Estimated by a model fitted to DFT

| formula | space group | system | functional | remark | result |
|---|---|---|---|---|---|
| α-Al2O3 | R-3c | Al interstitial next to a Mn interstitial | surrogate HSE06 | shallow levels aren't counted | (+5/+4) level measured from the valence band maximum 2.36 eV |
| monoclinic ZrO2 | - | nearest-neighbor pair of Hf in place of one Zr atom and C on the Zr site | surrogate HSE06 | shallow levels aren't counted | 0/-2 level, VBM-referenced 4.12 eV |
| monoclinic HfO2 | P21/c | complex of barium on the hafnium site and an extra, interstitial hafnium atom | ML-HSE06 | shallow levels aren't counted | transition level for +4/+2 relative to the VBM 0.53 eV |